A fitted model's guesses for possibly hypothetical materials (not first-principles results)

crystal	symmetry	theory	formation enthalpy [eV/atom]
Nb36FeSi23	Pmm2	ML-DFT (r2SCAN)	-0.68